trigonal SiTe2(0001)/orthorhombic SiSe2(100) stack by ML-r2SCAN+rVV10 with HSE06 band edges (remark: this method failed a lab check) -> electron barrier 1.3 eV
I4/mmm WSi2(001) on P42/n Ag4SiO4(110) by ML-r2SCAN+rVV10 with HSE06 band edges (remark: this method failed a lab check) -> electron barrier 0.4 eV
hexagonal Mg(0001)/cubic MnSe(100) stack by ML-r2SCAN+rVV10 with HSE06 band edges (remark: this method failed a lab check) -> electron barrier 1.0 eV
α-Co2Si(001)/tetragonal WO3(001) stack by ML-r2SCAN+rVV10 with HSE06 band edges (remark: this method failed a lab check) -> electron barrier -0.8 eV
hexagonal YB2(11-20)/hexagonal MoSe2(0001) stack by ML-r2SCAN+rVV10 with HSE06 band edges (remark: this method failed a lab check) -> electron barrier 0.4 eV
Fm-3m TiN(100) on Fm-3m CaS(100), fit 2 by ML-r2SCAN+rVV10 with HSE06 band edges (remark: this method failed a lab check) -> electron barrier 0.6 eV
Pm-3m TbHg(111) on P63/mmc Li3As(10-10) by ML-r2SCAN+rVV10 with HSE06 band edges (remark: this method failed a lab check; 4f levels left out) -> electron barrier -0.2 eV
orthorhombic Ru2Si(010)/cubic GaN(110) stack by ML-r2SCAN+rVV10 with HSE06 band edges (remark: this method failed a lab check) -> electron barrier 0.9 eV